Estimated by a model fitted to DFT

diamond cubic Si (Fd-3m), 1NN complex of one Cl atom in place of a host Si atom with one Ge atom in place of a host Si atom / surrogate HSE06 (remark: shallow levels aren't counted) / ε(+1/0) measured down from the conduction band edge: 0.18 eV
rutile GeO2, Cl_i defect as a nearest neighbour of F substituting for O / ML-HSE06 (remark: shallow levels aren't counted) / +2/0 level below the conduction band minimum: 1.32 eV
HfZrO4 (Pc), complex of the Fe_i defect and a single Be atom replacing Hf at nearest-neighbour separation, an ordered alloy / ML-HSE06 (remark: shallow levels aren't counted) / ε(+1/0) measured down from the conduction band edge: 3.04 eV
C (Fd-3m), Al on the C sublattice as a nearest neighbour of the Lu-on-C substitution / surrogate HSE06 (remark: shallow levels aren't counted) / 0/-1 thermodynamic level below the CBM: 1.19 eV
zinc-blende CdTe (F-43m), interstitial Cd adjacent to the Mg_Cd substitutional defect / estimated HSE06 (remark: shallow levels aren't counted) / transition level below conduction band (+2/0): 0.05 eV
InGaZnO4 (P2/m), La on In's site next to interstitial Cr, an ordered alloy / estimated HSE06 (remark: shallow levels aren't counted) / +2/+1 transition level relative to the CBM (downward): 1.02 eV
rock-salt MgO, Ti at a Mg site beside a Fe atom occupying a Mg site / surrogate HSE06 (remark: shallow levels aren't counted) / distance of the 0/-1 level below the conduction band: 0.56 eV
anatase (TiO2), Lu atom occupying a Ti site paired with Sr substituting for Ti / ML-estimated HSE06 (remark: shallow levels aren't counted) / ε(0/-1) measured down from the conduction band edge: 2.61 eV
4H-SiC, O_Si substitutional defect adjacent to a single N interstitial / ML-predicted HSE06 (remark: shallow levels aren't counted) / depth of the +1/0 level below the CBM: 1.91 eV
zinc-blende GaAs, nearest-neighbour configuration of the C_Ga substitutional defect and an extra F atom between lattice sites / estimated HSE06 (remark: shallow levels aren't counted) / transition level below conduction band (+2/0): 1.31 eV
α-Al2O3 (R-3c), complex of a N_O substitution and S at an O site / ML-predicted HSE06 (remark: shallow levels aren't counted) / +3/+2 transition level relative to the CBM (downward): 6.86 eV
monoclinic HfO2 (P21/c), nearest-neighbour configuration of the B_Hf substitutional defect and As occupying one O site / estimated HSE06 (remark: shallow levels aren't counted) / transition level below conduction band (+2/0): 2.86 eV
wurtzite ZnO, C on O's site next to interstitial Cu / estimated HSE06 (remark: shallow levels aren't counted) / +4/+2 transition level relative to the CBM (downward): 2.47 eV
bulk 2H-MoS2, interstitial K atom paired with a single B atom replacing Mo at nearest-neighbour distance / ML-estimated HSE06 (remark: shallow levels aren't counted) / 0/-1 thermodynamic level below the CBM: 1.15 eV
β-Si3N4, Sn at a site normally held by Si adjacent to Cd at a site normally held by Si / ML-predicted HSE06 (remark: shallow levels aren't counted) / ε(-2/-4) measured down from the conduction band edge: 0.81 eV